Estimates from a network trained on simulations for known or invented materials (not simulated directly).

At the ML-r2SCAN level, the (101) surface of MgAg2Ga4 (space group Imm2) shows a ΔE$_{ads}$(OH) at the r²SCAN level of -1.0 eV. According to ML-RPBE, the (001) surface plane of tetragonal Hf$_{2}$ScN$_{3}$ (hafnium scandium nitride) (space group I4/mmm) has a DFT-RPBE adsorption energy E$_{ads}$ of C of 3.3 eV.